| crystal | symmetry | functional | electronic DOS g(EF) [per eV per atom] |
|---|---|---|---|
| PtZn2Bi | P-3m1 | ML-r²SCAN+rVV10 | 0.34 |